Estimated by a model fitted to DFT

* CuAlTe2(001) with a NbGa3(001) overlayer: ML-r2SCAN+rVV10 (remark: this method failed a lab check: work of separation) work of interfacial separation 1.63 J m⁻²
* Nd(0001) with an AlB2(10-11) overlayer: ML-r2SCAN+rVV10 work of interfacial separation 2.81 J m⁻²